# Learned estimates of DFT results for real and hypothetical materials

With ML-r²SCAN, we obtain for the dilute limit of Ag doping in cerium (Ce) (#141) a heat of solution from its element of 0.07 eV. Calculations on Sn15.2Zn10.5Al7.4Ga5.9O60.9 glass with ML-r2SCAN with HSE06's shift (remark: a learned potential made the glass; this method failed a lab check) yield a predicted Tauc gap of 2.69 eV. With ML-r2SCAN+rVV10 with HSE06 band edges, we obtain for P63mc GaN(11-20) on Fd-3m ZnGa2O4(110), fit 2 a valence offset (film less substrate) of 1.46 eV. With ML-PBEsol with spin–orbit coupling, we obtain for GaLaPtZn2 (#44) a resistivity at 300 K of 33.1 μΩ cm. Calculations on the dilute limit of Ag doping in body-centered cubic niobium with ML-r²SCAN yield a heat of solution from its element of 0.70 eV. Calculations on the AuGe16Ta7(001) surface (#16) with ML-r²SCAN yield a surface energy of 1.25 J/m². With ML-DD-RSH-CAM, we obtain for the O vacancy in niobium oxynitride (NbON) (#14) (remark: further charges may be stable) a transition level above valence band (+1/0) of 2.51 eV. Calculations on an orthorhombic Ir2Si(010) contact on orthorhombic Gd3GaO6(110) with ML-r2SCAN+rVV10 with HSE06 band edges (remark: this method failed a lab check; 4f levels left out) yield an electron barrier of 2.26 eV. With ML-r2SCAN+rVV10, we obtain for I6Rb2Ti (#52) (absolute temperature 300 K) an isotopically pure lattice thermal conductivity of 0.278 W/(m K). With ML-r2SCAN+rVV10, we obtain for GeSbTe glass (atomic ratio Ge:Sb:Te = 15:32:53) (remark: a learned potential made the glass) a density of 5.78 g/cm³. With ML-r2SCAN+rVV10, we obtain for a dilute Rh solute in Sc (P63/mmc) a heat of solution from its element of -1.07 eV. Calculations on BMgO6Tc (#102) with ML-r2SCAN+U and HSE06 yield a static dielectric constant of 16.9. With ML-r2SCAN+D3, we obtain for GaGeAsTe glass (atomic ratio Ga:Ge:As:Te = 15:14:16:55) (remark: a learned potential made the glass) a formation energy of -0.04 eV/atom. With ML-r2SCAN+rVV10 with HSE06 band edges, we obtain for HfO2(001) (tetragonal zirconia type) covered by TiN(001) an electron barrier of 1.25 eV. With ML-r2SCAN+rVV10, we obtain for Ag3La8ScTe4 (#166) a formation energy of -0.93 eV per atom. Calculations on HfSiTi (#62) with ML-r²SCAN yield a resistivity at 300 K of 49 μΩ cm. With ML-r2SCAN+rVV10, we obtain for Pd(001) on Al-ended AlB2(10−14) (aluminium diboride structure) (remark: this method failed a lab check) a work of separation of 4.07 J/m². With ML-HSE06 with spin–orbit coupling, we obtain for the Mg0.1875Cd0.0625Zn0.75O/AlxGa1−xN (x = 0.0625) interface (substrate: Mg0.375Zn0.625O(0001)) (remark: this method failed a lab check) a hole barrier from the first layer into the second of -0.04 eV. With ML-r²SCAN, we obtain for the BHf4Sb4(20-1) surface (#12) a surface energy of 0.60 J/m². Calculations on a ZrH/Ge(110) Schottky contact with ML-r²SCAN yield an interface energy of -0.32 J/m². Calculations on amorphous Sm0.8Al0.2O1.5 on Si with ML-r2SCAN with hybrid band edges (remark: a learned potential made the glass; this method failed a lab check; 4f levels left out) yield an electron barrier of 1.77 eV. With ML-r²SCAN, we obtain for O12Pd2SbSr4Y (#2) a mean electron effective mass of 1.13 electron masses. Calculations on Ga2Se5 (#1) (temperature: 300) with ML-r2SCAN+rVV10 yield a mean lattice thermal conductivity with one isotope of each element at 300 K by the Boltzmann equation in r2SCAN of 2.73 W/(m K). Calculations on O4S3SeZn8 (#119) with ML-r2SCANh yield a static dielectric constant of 9.4.